Estimated by a model fitted to DFT

At the ML-predicted r2SCAN+rVV10 level, Ta3B2 (110) (P4/mbm) on Os (10-10) (P63/mmc) shows a work per unit area to separate the interface into two free surfaces of 5.91 J m⁻². At the ML-predicted r2SCAN+rVV10 level, TiO (001) (C2/m) on InGaSb2 (100) (P-4m2) [zincblende (110)] (remark: this method failed a lab check: work of separation) shows a work per unit area to separate the interface into two free surfaces of 1.34 J m⁻². According to ML-predicted r2SCAN+rVV10, Fe (110) (Im-3m) on Nb3Au (100) (Pm-3n) has a work per unit area to separate the interface into two free surfaces of 4.31 J m⁻². At the ML-predicted r2SCAN+rVV10 level, CuAl2 (110) (I4/mcm) on RbLaSe2 (10-14) (R-3m) (remark: this method failed a lab check: work of separation) shows a work per unit area to separate the interface into two free surfaces of 0.85 J m⁻². At the ML-predicted r2SCAN+rVV10 level, Fm-3m TiN(100) on Pm-3m Ba3SnO(100) shows a work per unit area to separate the interface into two free surfaces of 0.97 J m⁻². According to ML-predicted r2SCAN+rVV10, the interface between Sc (0001) and rock salt-type HfN (110) (remark: this method has passed no lab check, and failed one on pairs that react) has a reversible work per unit area to separate the interface into two free surfaces of 3.88 J m⁻². According to ML-predicted r2SCAN+rVV10, BaO (100) (Fm-3m) on NaMgAs (001) (P4/nmm) has a work per unit area to separate the interface into two free surfaces of 0.54 J m⁻². According to ML-predicted r2SCAN+rVV10, I41/amd WB(001) on Pm-3m LuMg(100) has a work per unit area to separate the interface into two free surfaces of 3.54 J m⁻². At the ML-predicted r2SCAN+rVV10 level, BaGeO3 (001) (P212121) on NaN3 (01-12) (R-3m) shows a work per unit area to separate the interface into two free surfaces of 0.54 J m⁻². According to ML-predicted r2SCAN+rVV10, Os(0001) on OsO2(101) (rutile structure) (remark: this method has passed no lab check, and failed one on pairs that react) has a reversible work per unit area to separate the interface into two free surfaces of 3.18 J m⁻². According to ML-predicted r2SCAN+rVV10, P4/mmm CoPt(001) on I4/mmm TiGa3(001) has a work per unit area to separate the interface into two free surfaces of 5.25 J m⁻². At the ML-predicted r2SCAN+rVV10 level, P-6m2 ZrTe(10-10) on F-43m GaSb(110) (remark: this method failed a lab check: work of separation) shows a work per unit area to separate the interface into two free surfaces of 0.25 J m⁻². At the ML-predicted r2SCAN+rVV10 level, Ru4Si3 (001) (Pnma) on BaSnO3 (100) (Pm-3m) (remark: this method failed a lab check: work of separation) shows a work per unit area to separate the interface into two free surfaces of 2.02 J m⁻². At the ML-predicted r2SCAN+rVV10 level, P63/mmc NiSb(10-10) on Pna21 CdP2(110) (remark: this method failed a lab check: work of separation) shows a work per unit area to separate the interface into two free surfaces of 1.07 J m⁻². At the ML-predicted r2SCAN+rVV10 level, V3Si (100) (Pm-3n) on CoAl (100) (Pm-3m) shows a work per unit area to separate the interface into two free surfaces of 5.84 J m⁻². According to ML-predicted r2SCAN+rVV10, Fm-3m TiN(100) on Fd-3m YIr2(110) has a work per unit area to separate the interface into two free surfaces of 2.58 J m⁻².